# Values estimated by a neural network for known or invented materials

ML-r²SCAN+rVV10 with HSE06 band edges run on film of δ-NbN(100) on rock-salt magnesium oxide (100), fit 2 (remark: this method failed a lab check) finished: n-type Schottky barrier height = 2.61 eV
ML-HSE06+SOC run on In0.1875Ga0.8125Sb0.375P0.625/In0.1875Ga0.8125As heterojunction, pseudomorphic on Ge(110) (remark: this method failed a lab check) finished: conduction band offset Ec(In0.1875Ga0.8125As) − Ec(In0.1875Ga0.8125Sb0.375P0.625) = -0.34 eV
an ML model of a dielectric-dependent hybrid+SOC run on β-Al0.5In0.25Ga1.25O3/β-AlGaO3 heterojunction, pseudomorphic on β-Al0.75Ga1.25O3(−201) (remark: this method failed a lab check) finished: valence band offset Ev(β-Al0.5In0.25Ga1.25O3) − Ev(β-AlGaO3) = 0.42 eV
ML-r²SCAN+rVV10 run on Pnma Ca2Sn(100) on Fm-3m Be2C(111) (remark: this method failed a lab check) finished: work per unit area to separate the interface into two free surfaces = 0.72 J m⁻²
ML-HSE06+D3 run on P3AsS6 [P21/m] finished: estimated energy band gap = 1.69 eV
ML-r²SCAN+rVV10 run on amorphous Hf51Al19Zr18Sb12 oxide (remark: a learned potential made the glass) finished: density = 7.34 g/cm^3
ML-r²SCAN with hybrid band edges run on amorphous Zr0.8La0.2O1.9/single-layer molybdenum ditelluride (remark: a learned potential made the glass; this method failed a lab check) finished: electron tunneling barrier = 1.88 eV
ML-HSE06 hybrid DFT run on EuLuCuS3 [Cmcm] finished: estimated energy band gap = 1.45 eV